Predictions of a model fitted to DFT:

formula & method & free energy of segregation to grain boundaries [eV] \\
\hline
Al alloyed with Mn (T = 650 K) & ML-DFT-r2SCAN & -0.09 \\
Cu alloyed with O (T = 700 K) & ML-DFT-r2SCAN & -0.82 \\
Mo alloyed with Al (T = 450 K) & ML-DFT-r2SCAN & -0.25 \\
Cu alloyed with Ca (T = 500 K) & ML-DFT-r2SCAN & -1.39 \\
Al alloyed with Zn (T = 700 K) & ML-DFT-r2SCAN & -0.16 \\
Al alloyed with In (T = 400 K) & ML-DFT-r2SCAN & -0.52 \\
Ag alloyed with Hg (T = 700 K) & ML-DFT-r2SCAN & -0.13 \\
Tl in Ag at 500 K & ML-DFT-r2SCAN & -0.26 \\
Ir alloyed with K (T = 650 K) & ML-DFT-r2SCAN & -2.11 \\
Cr in Ni at 450 K & ML-DFT-r2SCAN & -0.19 \\
Cu alloyed with N (T = 850 K) & ML-DFT-r2SCAN & -0.57 \\
Pt alloyed with P (T = 700 K) & ML-DFT-r2SCAN & -1.41 \\
Zr in Ta at 500 K & ML-DFT-r2SCAN & -0.54 \\
Mg in Ru at 450 K & ML-DFT-r2SCAN & -0.60 \\
Pd alloyed with Sr (T = 550 K) & ML-DFT-r2SCAN & -1.09 \\
Al alloyed with C (T = 650 K) & ML-DFT-r2SCAN & -0.47 \\
Cu alloyed with Mg (T = 850 K) & ML-DFT-r2SCAN & -0.44 \\
Ru alloyed with Zr (T = 550 K) & ML-DFT-r2SCAN & -0.65 \\
Ag alloyed with In (T = 650 K) & ML-DFT-r2SCAN & -0.12 \\
Li in Ta at 750 K & ML-DFT-r2SCAN & -0.89 \\
Rh alloyed with Sr (T = 900 K) & ML-DFT-r2SCAN & -1.80 \\
Au alloyed with O (T = 850 K) & ML-DFT-r2SCAN & -0.34 \\
W alloyed with Sb (T = 500 K) & ML-DFT-r2SCAN & -1.84 \\
Pt alloyed with P (T = 450 K) & ML-DFT-r2SCAN & -1.48 \\